# Properties predicted by machine learning for real and hypothetical materials

NaBiS<sub>2</sub> (sodium bismuth disulfide) [I4<sub>1</sub>/amd], (101) surface, from the bulk band edges by ML-r2SCAN+rVV10 => ionization energy 4.75 eV
(110) Ba<sub>2</sub>CaCrO<sub>6</sub> surface [Fm-3m], from the bulk band edges by ML-r2SCAN => ionization energy 5.33 eV
VO(AsO<sub>4</sub>) (vanadyl arsenate) [P4/n], (001) surface, from the bulk band edges by ML-HSE06 => ionization energy 9.68 eV
Lu<sub>2</sub>S<sub>3</sub> (lutetium(III) sulfide) [Fddd], (010) surface, from the bulk band edges by ML-HSE06 => ionization energy 6.16 eV
(102) MgBeO<sub>2</sub> surface [I-42d], from the bulk band edges by ML-HSE06 => ionization energy 7.16 eV
(0001) GdMnSbO<sub>6</sub> surface [P312], from the bulk band edges by ML-HSE06 => ionization energy 6.36 eV
TiNi13MoPd2O22 [Fm-3m], (100) surface, from the bulk band edges by ML-HSE06 => ionization energy 6.62 eV
Be2Sn2As3P [C2], (100) surface, from the bulk band edges by ML-HSE06 => ionization energy 5.37 eV
(112) BiOSe surface [I4/mmm], from the bulk band edges by ML-HSE06 => ionization energy 5.03 eV
Sr3Sc2O5Te [P4/mmm], (102) surface, from the bulk band edges by ML-r2SCAN => ionization energy 3.40 eV
(10-10) Zn<sub>2</sub>InScO<sub>5</sub> surface [P6<sub>3</sub>/mmc], from the bulk band edges by ML-HSE06 => ionization energy 6.93 eV
(100) Na<sub>2</sub>PN<sub>3</sub> surface [Cmc2<sub>1</sub>], from the bulk band edges by ML-HSE06 => ionization energy 3.37 eV